Estimated by a model fitted to DFT

o-HfO2 (Pca2_1), beryllium interstitial adjacent to a copper interstitial / surrogate HSE06 (remark: shallow levels aren't counted) / ε(+/−) − E_v 4.86 eV